# Predictions of a model fitted to DFT for real and hypothetical materials (not simulated directly)

Cs₆OBr₄ (space group R-3c, #167) was studied in ML-r2SCAN+rVV10 shifted to the HSE06 gap, where its E_onset (direct absorption, α = 10/μm) equals 5.26 eV.
Ga₅AgRh₄ (space group P4/mmm, #123) was studied in ML-r2SCAN, where its D(EF) equals 0.312 per eV per atom.
Mg2Ti3Mn3Cr3Ir18 (space group Cm) was studied in ML-r2SCAN, where its percentage of solar radiation absorbed by an opaque slab equals 35.5 %.
Tm6Cu6Si2Ni2Ag (space group Immm) was studied in ML-r2SCAN (remark: 4f moments left out), where its magnetization equals 0.024 T.